| compound | space group | method | remark | result |
|---|---|---|---|---|
| W0.53Ge0.47O2.53 glass | - | ML-r2SCAN+rVV10 | a learned potential made the glass | energy of formation -2.0 eV per atom |
| YMnNaS3 | Cm | ML-r2SCAN and HSE06 | - | optical permittivity ε_opt 4.7 |
| TaN (10-10) (P-6m2) with a body-centered cubic W (110) overlayer | - | ML-r2SCAN+rVV10 | this method failed a lab check | work of separation 3.9 J/m2 |
| Cu4Mg3Ba2 | P-3m1 | ML-DFT (r2SCAN) | - | Drude plasma frequency 4.0 eV |